Task: estimate the ML-r²SCAN result for CuPtSe3 (space group C2/m, No. 12).
Answer: estimated energy band gap 0.0 eV

Task: estimate the ML-r2SCAN+rVV10 result for Pd4Pt2Au3Ag (space group Imm2).
Answer: bulk elastic modulus 193 GPa

Q: What does ML-r²SCAN give for PtSb on InP(001)?
A: The specific interface energy γ_i is 0.6 J/m².

Q: What does ML-r²SCAN give for Y3CuSn3 (space group C2/m, No. 12)?
A: The elastic shear modulus is 44 GPa.

Task: estimate the ML-r2SCAN+U+rVV10 result for RbFeH4P4O14 (space group P-1) (remark: without LO-TO splitting).
Answer: highest optical phonon frequency at Γ 3179 1/cm

Q: What does ML-r²SCAN give for the (111) surface of Y4Mg3Si2 (space group P2/m)?
A: The specific surface energy is 1.0 J/m².

Q: What does ML-GGA-PBEsol give for Ru6Ga5Zn2Pd2Ge3 (space group P4/mmm, No. 123)?
A: The intrinsic resistivity at 300 K is 15 μΩ cm.

Q: What does ML-HSE give for Ba4YbHoNb2O12 (space group C2, No. 5) (remark: 4f levels left out)?
A: The estimated energy band gap is 4.4 eV.

Task: estimate the ML-r²SCAN result for ScCo4P2 (space group P4_2/mnm, No. 136).
Answer: formation energy -0.7 eV/atom

Task: estimate the ML-r²SCAN result for the (011) surface of Ca2LaTi3N6 (space group Pmmn).
Answer: work function φ 2.5 eV

Q: What does ML-r2SCAN+rVV10 give for Li2TlBiCl6 (space group R-3, No. 148) (remark: without LO-TO splitting)?
A: The highest optical phonon frequency at Γ is 321 1/cm.

Q: What does ML-RPBE give for the (110) surface of Hf8Ge (space group I4/mmm)?
A: The ΔE_O (RPBE) is -3.0 eV.

Task: estimate the ML model of a learned potential result for melt-quenched amorphous S75Ge14Ga11.
Answer: density 2.5 g/cc

Q: What does ML-r2SCAN with HSE06 band edges give for the InGaP2(001)–CoGa3 interface (remark: this method failed a lab check)?
A: The electron injection barrier is 0.8 eV.

Task: estimate the ML-HSE result for La11EuGa20O48 (space group F222).
Answer: estimated energy band gap 3.5 eV

Q: What does ML-r²SCAN give for V2Pd4Au (space group C2/m)?
A: The estimated energy band gap is 0.0 eV.

Q: What does ML-r2SCAN+U+rVV10 give for TlInAg3Br8 (space group P-3m1, No. 164)?
A: The estimated energy band gap is 0.0 eV.

Task: estimate the ML-r2SCAN+rVV10 result for melt-quenched amorphous ZnO-In2O3-Al2O3 (molar ratio 75.8:17.4:6.8) (remark: a learned potential made the glass).
Answer: tensile modulus 99 GPa

Task: estimate the ML-HSE result for Rb3PdSe13 (space group P2/c, No. 13).
Answer: estimated energy band gap 1.0 eV

Task: estimate the ML-r²SCAN result for a film of Ta3Ca on a-ZrO2 (remark: a learned potential made the glass; this method failed a lab check).
Answer: effective metal work function 3.5 eV

Task: estimate the ML-r2SCAN+rVV10 with HSE06 band edges result for monolayer MoSSe (Se side down) on Cd(10-10) (remark: this method failed a lab check).
Answer: electron injection barrier 0.7 eV

Q: What does ML-r²SCAN give for VGa5Co6TcRu (space group Pmm2, No. 25) (remark: without LO-TO splitting)?
A: The highest optical phonon frequency at Γ is 304 1/cm.

Task: estimate the ML-r²SCAN result for melt-quenched amorphous SiO2-Al2O3-MgO (molar ratio 82.7:11.7:5.6) (remark: a learned potential made the glass).
Answer: energy of formation per atom -2.9 eV/atom

Q: What does ML-r²SCAN give for the (102) surface of Ga2SnS (space group I-42d)?
A: The specific surface energy is 0.6 J/m².

Q: What does ML-HSE give for AcSn2B7Br4O12 (space group P-3m1)?
A: The estimated energy band gap is 4.2 eV.

Q: What does ML-r²SCAN give for Ru3Pt on amorphous ZrO2 (remark: a learned potential made the glass)?
A: The unrelaxed work of adhesion is 2.0 J/m².

Task: estimate the ML-r2SCAN+rVV10 result for SrAg3GaSe4 (space group Pca2_1, No. 29).
Answer: bulk elastic modulus 51 GPa

Q: What does ML-GGA-PBEsol give for a (100) slab of SiIr (space group Fm-3m, No. 225)?
A: The work function φ is 4.8 eV.

Task: estimate the ML-r2SCAN+D3 result for amorphous As23Te32Se45 (remark: a learned potential made the glass).
Answer: estimated gap without tail states 1.2 eV

Q: What does ML-HSE give for olivine-type NaEuGeO4?
A: The electronic contribution to the dielectric constant is 3.0.

Task: estimate the ML-r²SCAN result for Ca and Hf on each other's sites in SrCa4Hf2Al4O15 (space group Pm) (charge: 0).
Answer: defect formation energy E_form of a closely spaced antisite pair 1.8 eV

Task: estimate the ML-r2SCAN+rVV10 result for a (001) slab of C6H6Cl2CrN2S2 (space group C2/c, No. 15) (from the bulk band edges).
Answer: ionisation energy 4.8 eV